All values below are estimates from a machine-learned model of what the named method would give, not calculations or measurements. Some random noise has been added.

The ML-HSE06 data give the neutral complex binding energy for one Zr atom in an interstitial position with a single H interstitial as its nearest neighbour in Si as 1.4 eV.
Using ML-r2SCAN+rVV10, we find that the relaxed adhesion energy (work per area to split the interface, minimized over which surface keeps the impurity) for a film of Pd(111) on rock salt-type BaO(001) with 1/2 ML of S at the interface (remark: this method failed a lab check: a work of adhesion's change between two substrates) is 0.9 J/m².
Density functional theory with ML-HSE06 puts the binding energy (energy released when two neutral defects form a neutral pair) for interstitial Al adjacent to P occupying one Se site in bulk 2H-WSe2 at about 1.9 eV.
ML-HSE06 predicts the binding energy of the added interstitial for the defect in Si (Fd-3m) made by adding the Ti_i defect to a monovacancy with two S substituted in its first shell (remark: all defects neutral) to be about 1.95 eV.
Based on ML-r2SCAN, the best-site segregation energy (interface minus semiconductor interior) for substitutional Sb at the Si(001) face beneath a layer of amorphous Ta0.9Nb0.1O2.5 (remark: an idealized interface; a learned potential made the glass) is estimated at -0.3 eV.
This section concerns an interstitial N atom at an interface site in the amorphous AlO1.29N0.14/Si(001) stack (remark: an idealized interface; a learned potential made the glass), whose dopant segregation energy (positive if the dopant prefers the semiconductor interior to every interface site) in ML-r2SCAN is about -1.41 eV.
Entry for N at a site normally held by Te and Li on the Zn sublattice side by side in zinc-blende ZnTe: ML-HSE06 pair binding energy (energy of the isolated neutral defects minus that of the neutral pair) = about 0.5 eV.
Property: separation energy per unit area (after relaxation, impurity kept on the side that minimizes the energy); system: Pt(111) on corundum-type Al2O3(0001) with 11.5 B atoms per square nanometre where the two meet (remark: not checked against measurements); ML-r2SCAN value: 0.8 J/m².
With the ML-HSE06 functional, the defect-pair binding energy (all species neutral, positive for attraction) for a single Zr interstitial with F at a site normally held by Te as its nearest neighbour in CdTe works out to 1.80 eV.
The ML-HSE06 data give the defect-pair binding energy for the Mg_Si substitutional defect next to substitutional Sc on the Zr site in ZrSiO4 (remark: all defects neutral) as -0.5 eV.
Entry for rhombohedral MoB2-type MoB2(10-14) coated with AgMg(110), with S at an areal density of 4.3 nm^-2 at the boundary (remark: this method has passed no lab check, and failed one on pairs that react): ML-r2SCAN+rVV10 relaxed film-substrate work of separation = about 1.9 J/m².
In this work, the relaxed work of separation (impurity left on the energetically preferred surface) for Ru-ended RuSi(111) (caesium chloride structure) coated with Ag(111), with Cl impurities at 6.8e14 cm⁻² at the boundary (remark: this method has passed no lab check, and failed one on pairs that react) at the ML-r2SCAN+rVV10 level is 0.76 J/m2.
ML-r2SCAN predicts the interface segregation energy (lowest-energy interface site minus semiconductor bulk site) for an interstitial Cu atom at the interface between amorphous Y0.6B0.4O1.5 and Si(001) (remark: an idealized interface; a learned potential made the glass) to be -0.31 eV.
The ML-r2SCAN functional places the dopant segregation energy (best interface site relative to the semiconductor interior, negative if the interface is preferred) for the Zn-on-Si substitution at the boundary between Si(110) and a film of TaV2 (remark: an idealized interface) at -2.15 eV.
Result for Be at a site normally held by Si at the plane of contact between CaAl2 and Si(001) (remark: an idealized interface), ML-r2SCAN level, minimum segregation energy (interface minus semiconductor interior, at the most favourable site): -1.47 eV.
